Crystal, Space group, Theory, Result
CaBi2Te4, R-3m, ML-HSE06, ion-clamped dielectric constant 14
Li2MnO6Ru, C2, ML-r²SCAN+U and HSE06, ion-clamped dielectric constant 7.2
As3Cs3O9P2, P21/c, ML-HSE06, ion-clamped dielectric constant 2.7
As4CaSi2Zn, I-4, ML-HSE06, ion-clamped dielectric constant 10
YSc4N5, P-1, ML-r2SCAN, ion-clamped dielectric constant 10
BaO6SnTi2, Cmcm, ML-HSE06, ion-clamped dielectric constant 4.3
K2SrCeF8, I-4m2, ML-HSE06, ion-clamped dielectric constant 2.2
CaSr3Si2, Pmc21, ML-r2SCAN, ion-clamped dielectric constant 13
Ba3BiO6Sr, R-3, ML-r2SCAN, ion-clamped dielectric constant 4.4
K2Mn3F8, C2/m, ML-r²SCAN+U and HSE06, ion-clamped dielectric constant 2.0
Ca5GeSe6, C2/m, ML-HSE06, ion-clamped dielectric constant 6.0
Fe2O5Sr3, Immm, ML-r²SCAN+U and HSE06, ion-clamped dielectric constant 4.3
Hf2V2WO12, Pbcn, ML-HSE06, ion-clamped dielectric constant 3.3
Al2Ga3InO15Ti3, Pnma, ML-HSE06, ion-clamped dielectric constant 3.9
F16La3Mg2Rb3, P-1, ML-HSE06, ion-clamped dielectric constant 2.2
K2Sr3Co2Ru3Se3O23, P-1, ML-r2SCAN, ion-clamped dielectric constant 5.1
GeSe6Te2, C2/m, ML-r²SCAN and r²SCAN+rVV10, ion-clamped dielectric constant 18
BiOF, P4/nmm, ML-r²SCAN and r²SCAN+rVV10, ion-clamped dielectric constant 4.6
C6H6NBr, P21/m, ML-r2SCAN, electronic part of the relative permittivity at the r²SCAN level 3.0
Na3CuTa4O12, Pm, ML-r2SCAN, ion-clamped dielectric constant 5.4
As2Ga9PSe9, Cmc21, ML-r²SCAN and r²SCAN+rVV10, ion-clamped dielectric constant 7.9
Li3SbSe3, I-43m, ML-r2SCAN, ion-clamped dielectric constant 5.4
ScAlW3O9, P-1, ML-r2SCAN, electronic part of the relative permittivity at the r²SCAN level 6.6
tetragonal CoMoO6Sr2, -, ML-HSE06, ion-clamped dielectric constant 4.9
S2Sr, I4/mcm, ML-r2SCAN, ion-clamped dielectric constant 5.0
C5OPRb, R3m, ML-r2SCAN, electronic part of the relative permittivity at the r²SCAN level 4.6
AsGe3O18Sc3Ta2, C2/c, ML-HSE06, ion-clamped dielectric constant 4.2
MnO6P2, Pmna, ML-HSE06, ion-clamped dielectric constant 2.5
Ho3Ir2O12Y3, P-1, ML-HSE06, ion-clamped dielectric constant 4.5
La2MgO4, I4/mmm, ML-r2SCAN, ion-clamped dielectric constant 4.4
BaBi2O9Ta2, P21, ML-r2SCAN, electronic part of the relative permittivity at the r²SCAN level 5.1
CuMg2O14P4Zn, Pm, ML-HSE06, ion-clamped dielectric constant 2.7